# Values estimated by a neural network for real and hypothetical materials (not calculations)

formula  symmetry  system  theory  remark  result
AlGaAs (Al fraction 0.4375)/In0.5Al0.5As0.9375Sb0.0625 on InP(001)  -  -  ML-HSE06 with spin–orbit coupling  this method failed a lab check  valence band offset ΔEv (positive if lower in In0.5Al0.5As0.9375Sb0.0625) 0.10 eV
tetragonal O1 Zr2  P4_2/mnm  (110) face  ML-DFT (r2SCAN)  -  work function 3.42 eV
CuZr2N3  R-3m  -  ML-DFT (r2SCAN)  -  static k value 43.5
GeS2  Ibam  Cl on S's site  an ML model of the study of a defect (r2SCAN+rVV10, against HSE06's band edges)  further charges may be stable  defect formation energy at mid-gap under the most favorable growth conditions 1.26 eV
iron germanide contact on germanium(111)  -  -  ML-DFT (r2SCAN)  -  interface energy E_int 1.35 J/m2
amorphous Si66Ga34 oxide  -  -  ML-r2SCAN with HSE06's shift  a learned potential made the glass; this method failed a lab check  estimated Tauc optical gap 4.96 eV
V2Se9(110) contacted by ditungsten boride (001)  -  -  ML-r2SCAN+rVV10 with HSE06 band edges  this method failed a lab check  n-type barrier height 0.81 eV
glassy Al-Y-Si-O-N (cation ratio Al:Y:Si = 49:27:24, N/(N+O) = 0.34)  -  -  ML-r2SCAN with HSE06's shift  a learned potential made the glass; this method failed a lab check  estimated Tauc optical gap 4.62 eV
amorphous As25Al8Te49Se18  -  -  ML-r2SCAN+rVV10  a learned potential made the glass  density 5.09 g/cm3
amorphous Si50Y37Ta13 oxide  -  -  an ML model of a learned potential  -  density 4.17 g/cm3
tetragonal B2 Ni1 Pd11 Sn2 Zr2  P4/mmm  (102) face  ML-DFT (r2SCAN)  -  work function 4.53 eV
orthorhombic Ba9 Ca8 Ni1 Sr7  Pnma  (210) face  ML-RPBE  -  E_ads of OH (RPBE) -2.08 eV
triclinic Ag1 As1 S4  P-1  -  ML-r2SCAN+rVV10  -  effective mass of electrons 1.00 m0
Y4AlSiO8N  P21/c  -  ML-hybrid DFT (HSE06)  -  estimated VBM–CBM gap 4.99 eV
amorphous SiO2/HfO2 with an oxide layer of B, at 3.6×10¹⁴ cations/cm²  -  -  ML-DFT (r2SCAN)  a learned potential made the glass; this method failed a lab check; the HfO2 is largely crystalline  threshold-voltage change (ΔVTH) -0.140 V
monoclinic C14H8Cu2N6O  C2/c  at T = 300 K  ML-DFT (r2SCAN)  -  isotopically pure κph 1.50 W/mK
glassy La-Mg-Sr-O-N (cation ratio La:Mg:Sr = 85:12:3, N/(N+O) = 0.06)  -  -  ML-DFT (r2SCAN)  a learned potential made the glass  static dielectric constant 25.9
cadmium(0001)/ML platinum disulfide junction  -  -  ML-r2SCAN+rVV10 with HSE06 band edges  this method failed a lab check  n-type barrier height 0.62 eV
HfTiO4  P2/c  (11-1) surface  ML-r2SCAN+U  -  specific surface energy 1.24 J/m2
Al0.6Si0.4O1.24N0.31 in contact with 4H-SiC  -  -  ML-r2SCAN with hybrid band edges  a learned potential made the glass; this method failed a lab check  conduction-edge offset (barrier for electrons) 1.45 eV
BiMg2BP2O10  P21/m  -  ML-r2SCAN+U  without LO-TO splitting  highest-frequency Γ mode without LO–TO splitting 1243 cm-1
tetragonal Cu1 Fe3 Pd4  P4/mmm  (111) face  ML-DFT (r2SCAN)  -  specific surface energy 1.87 J/m2
glassy As–Sb–Te–Se (14 at.% As, 5 at.% Sb, 18 at.% Te and 63 at.% Se)  -  -  ML-hybrid DFT (HSE06)  a learned potential made the glass  estimated bandgap without tail states 1.68 eV
tetragonal Cu5 Se3  P4_2/mnm  -  ML-hybrid DFT (HSE06)  -  estimated VBM–CBM gap 0.00 eV